# Surrogate-model predictions (not calculations)

[ML-r²SCAN with hybrid band edges] amorphous GeMgO3 on 4H-SiC (remark: a learned potential made the glass; this method failed a lab check): electron tunneling barrier = 0.06 eV
[ML-r2SCAN] Sr2Bi4Sb (Fmmm) (remark: without LO-TO splitting): top zone-centre optical mode = 139 cm⁻¹
[ML-HSE06 + SOC] In0.75Ga0.25As0.5625P0.4375/Hg0.5Zn0.1875Mg0.3125S0.1875Se0.8125 heterostructure, strained to InP (001) (remark: this method failed a lab check): valence-band edge of the first layer above that of the second layer = 0.55 eV
[ML-HSE06+D3] rhombohedral LiAsTe2 (R-3, #148): E_form = -0.39 eV per atom
[ML-r²SCAN+rVV10] CoAl(110) on MoSi2(101) (molybdenum disilicide structure) (remark: this method failed a lab check): work of separation = 3.77 J m-2
[ML-r2SCAN] Mg3TeO6 (P21/c): high-frequency dielectric constant = 3.26
[ML-r2SCAN] Hf5Si3/silicon(001) contact, with Mg segregated at the interface: interface energy per unit area = 0.96 J m-2
[ML-r2SCAN] V4Pt2CN (I212121): bulk modulus = 253 GPa
[ML-r²SCAN with HSE06 band edges] triclinic RuMo2Se4 (P-1, #2), Sb-on-Se substitution (remark: further charges may be stable): E(0/−1) - E_VBM = 0.25 eV
[ML-r²SCAN+rVV10 with HSE06 band edges] P63/mmc Nd(0001) on P-3m1 SnS2(0001) (remark: this method failed a lab check; 4f levels left out): Schottky barrier to the conduction band = 0.53 eV
[an ML model of a learned potential] amorphous silicon lanthanum aluminum oxynitride (Si0.79La0.14Al0.07O1.65N0.163): mass density = 2.95 g/cm3
[ML-PBEsol] hexagonal zirconium ruthenium phosphide (P-62m, #189), neutral P-site vacancy, P-rich: formation energy E_f = 2.90 eV
[ML-r2SCAN] monoclinic ZnCuGeO3(20-1) surface (C2/c, #15), from the bulk band edges: VBM depth below vacuum = 5.19 eV
[ML-r2SCAN] tetragonal Hf4RuRh3 (I4/mmm, #139): E_form = -0.87 eV per atom
[ML-r2SCAN] monoclinic Mg6Sn2PbSe4S8(001) surface (P21/c, #14): VBM depth below vacuum = 5.93 eV
[ML-r2SCAN] Zr3Al on amorphous HfO2 with 2 O/nm² between them (remark: a learned potential made the glass; this method failed a lab check): effective work function = 3.57 eV
[ML-r²SCAN+U+rVV10] triclinic TeMoO6(010) surface (P-1, #2): VBM depth below vacuum = 8.59 eV
[ML-r2SCAN] orthorhombic Yb4Ni2C5 (Pmm2, #25): E_form = -0.33 eV per atom
[an ML model of the study of a defect (r²SCAN, against HSE06's band edges, with one trapped carrier's self-interaction removed)] rhombohedral LuGa3O6 (R3, #146), Li-on-Lu substitution (remark: further charges may be stable): E_form (mid-gap Fermi level, growth conditions favoring the defect) = 1.14 eV
[ML-r²SCAN+D3] amorphous As0.49S0.25Ge0.14Te0.12 (remark: a learned potential made the glass): form. energy = 0.01 eV per atom
[ML-r²SCAN+rVV10 with HSE06 band edges] CuPd(110)/magnesium tungstate (−111): Schottky barrier to the conduction band = 1.07 eV
[ML-r²SCAN+rVV10] cubic thorium mononitride (100) on top of hexagonal beryllium oxide (11-20) (remark: this method failed a lab check): work of separation = 0.95 J m-2
[ML-r²SCAN+U] monoclinic titanium(IV) carbonate (P21/c, #14): bulk modulus = 37.6 GPa
[ML-r²SCAN+rVV10] triclinic C9H17B9FeO2 (P-1, #2): hole eff. mass = 34 m0